Estimated by a model fitted to DFT

ML-predicted r2SCAN+rVV10 run on Pa-3 PdAs2(100) on I-4 Ni3P(110) finished: W_sep = 2 J/m2